Surrogate-model predictions

| crystal | space group | case | method | remark | result |
|---|---|---|---|---|---|
| HfSiO4 | I41/amd | nearest-neighbour configuration of one Se atom in place of a host O atom and the N_i defect | surrogate HSE06 | - | neutral binding energy 0.47 eV |
| bulk 2H-WS2 | - | F on S's site next to Sr on W's site | ML-HSE06 | - | binding energy (positive if they attract) (F_S(+1) + Sr_W(0) → F_S–Sr_W(+1)) 1.8 eV |
| cubic BN | - | one Cl atom in place of a host N atom directly beside an interstitial C atom | ML-HSE06 | - | binding energy, neutral complex from neutral partners 5.55 eV |
| β-Si3N4 | - | Se_N-V_Si complex | surrogate HSE06 | shallow levels aren't counted | transition level above valence band (-2/-3) 3.16 eV |
| zinc-blende GaAs | - | extra H atom between lattice sites directly beside an interstitial Li atom | ML-predicted HSE06 | - | binding energy for all-neutral constituents 1.69 eV |
| monoclinic HfO2 | - | nearest-neighbor pair of an extra, interstitial Ni atom and an extra, interstitial H atom | estimated HSE06 | shallow levels aren't counted | +3/+2 level, VBM-referenced 2.08 eV |
| wurtzite GaN | P63mc | Cu interstitial beside substitutional Zn on the Ga sublattice | ML-predicted HSE06 | - | binding energy in the neutral charge state 3.79 eV |
| SnO2 | P42/mnm | migration of interstitial C, rutile, charge -2 | estimated r2SCAN | - | long-range migration barrier 1.49 eV |
| zinc-blende GaP | - | Nb substituting for Ga as a nearest neighbour of Fe at an interstitial site | estimated HSE06 | - | binding energy (positive if they attract) (Fermi level at the conduction band's bottom) 0.51 eV |
| Ge | Fd-3m | Cu_i in charge state 0, diamond-cubic | surrogate HSE06 | - | migration enthalpy 0.18 eV |
| HfZrO4 | Pc | single Zr interstitial adjacent to B occupying one Zr site, an ordered alloy | ML-HSE06 | - | binding energy for B_Zr(-2) + Zr_i(-2) → B_Zr–Zr_i(-4) 1.63 eV |
| anatase TiO2 | - | Sc_Ti substitution paired with a hydrogen interstitial | ML-HSE06 | - | complex binding energy, Sc_Ti(0) + H_i(+1) → Sc_Ti–H_i(+1) 0.04 eV |
| bixbyite In2O3 | Ia-3 | Sc replacing an In atom next to Sc replacing an In atom | ML-estimated HSE06 | - | binding energy of the neutral pair 0.04 eV |
| rock-salt MgO | - | complex of one Sr atom in place of a host Mg atom and Ga substituting for Mg at nearest-neighbour separation | ML-predicted HSE06 | - | reaction energy gain for Ga_Mg(-1) + Sr_Mg(0) → Ga_Mg–Sr_Mg(-1) 0.21 eV |
| diamond cubic Si | Fd-3m | one Pt atom in place of a host Si atom next to a single Pd atom replacing Si | surrogate HSE06 | shallow levels aren't counted | location of ε(0/-1) above the valence band edge 0.83 eV |
| ZrO2 | - | Pd on interstitial sites in the 0 charge state, tetragonal | ML-predicted HSE06 | - | migration enthalpy 1.2 eV |
| ZnSe | F-43m | Pt(i) in the +2 charge state, zinc-blende | surrogate HSE06 | - | activation energy for migration 0.72 eV |
| wurtzite ZnO | P63mc | first-neighbour pair formed by As occupying one Zn site and one Li atom in an interstitial position | ML-estimated HSE06 | shallow levels aren't counted | transition level below conduction band (+3/+2) 1.61 eV |
| bulk 2H-WSe2 | - | nearest-neighbor pair of a N_i interstitial and beryllium on the tungsten site | ML-estimated HSE06 | shallow levels aren't counted | transition level above valence band (-1/-2) 1.04 eV |
| SrTiO3 | I4/mcm | Al migration by the interstitial mechanism, tetragonal, charge +3 | ML-predicted HSE06 | - | hopping barrier for long-range diffusion 0.99 eV |
| monoclinic Ga2O3 | - | B on Ga's site next to interstitial Ga | estimated HSE06 | - | charge-neutral pair binding energy 1.97 eV |
| bulk 2H-MoS2 | - | Ca on the Mo site next to interstitial N | surrogate HSE06 | - | stabilization energy of the pair in Ca_Mo(0) + N_i(+1) → Ca_Mo–N_i(+1) 1.25 eV |
| α-Al2O3 | - | Be interstitial with Hf on the Al sublattice as its nearest neighbour | ML-predicted HSE06 | - | complex binding energy, Hf_Al(-1) + Be_i(0) → Hf_Al–Be_i(-1) 1.63 eV |
| alpha-quartz SiO2 | - | Sc occupying one Si site and one Ga atom in place of a host O atom side by side | ML-estimated HSE06 | - | binding energy for Ga_O(+2) + Sc_Si(-1) → Ga_O–Sc_Si(+1) 3.73 eV |
| wurtzite BeO | - | 1NN complex of substitutional Li on the Be site with the Na interstitial | ML-HSE06 | - | binding energy (Fermi level at the valence band's top) 0.26 eV |
| 4H-SiC | - | selenium substituting for carbon beside substitutional phosphorus on the silicon sublattice | ML-estimated HSE06 | - | E_B (neutral) 1.01 eV |
| zinc-blende SiGe | - | Ga_Si-O_Si complex, an ordered alloy | ML-HSE06 | - | energy released by the reaction Ga_Si(-1) + O_Si(+2) → Ga_Si–O_Si(+1) 0.72 eV |
| InGaZnO4 | P2/m | Ba_Zn-Cr_i pair, an ordered alloy | estimated HSE06 | shallow levels aren't counted | transition level above valence band (+4/+3) 0.07 eV |
| cuprite Cu2O | - | Ca on Cu's site next to Mo on Cu's site | surrogate HSE06 | shallow levels aren't counted | transition level above valence band (+1/0) 1.63 eV |
| zinc-blende AlAs | - | 1NN complex of a single Al vacancy with W on the Al sublattice | ML-estimated HSE06 | - | binding energy (positive if they attract) (W_Al(+1) + v_Al(-1) → W_Al–v_Al(0)) 1.64 eV |
| zinc-blende ZnS | - | complex of an As_Zn substitution and interstitial Be | ML-estimated HSE06 | shallow levels aren't counted | energy of the +3/+1 transition above the valence band top 0.8 eV |
| CuAu-I ordered InGaAs2 | P-4m2 | complex of Li at a site normally held by In and substitutional Sb on the Ga site at nearest-neighbour separation, an ordered alloy | ML-predicted HSE06 | - | binding energy of the 0 complex 1.06 eV |